Output of a DFT surrogate for possibly hypothetical materials (not calculations):

ZnO/In0.125Al0.8125Ga0.0625N interface, (10−10) orientation, at the in-plane lattice constant of Al0.1875Ga0.8125N | ML-HSE06 + SOC (remark: this method failed a lab check) | conduction-band edge of In0.125Al0.8125Ga0.0625N above that of ZnO: 0.85 eV
AlP0.1875Sb0.8125/In0.625Al0.375As on ZnTe(001) | ML-HSE06 + SOC (remark: this method failed a lab check) | conduction-band edge of In0.625Al0.375As above that of AlP0.1875Sb0.8125: -0.70 eV
AlSb0.8125As0.1875/AlSb interface, (110) orientation, at the in-plane lattice constant of InP | ML-HSE06 + SOC (remark: this method failed a lab check) | conduction-band edge of AlSb above that of AlAs0.1875Sb0.8125: -0.05 eV
InP/AlSb0.625P0.375 interface, (001) orientation, at the in-plane lattice constant of AlP | ML-HSE06 + SOC (remark: this method failed a lab check) | conduction-band edge of AlP0.375Sb0.625 above that of InP: -0.12 eV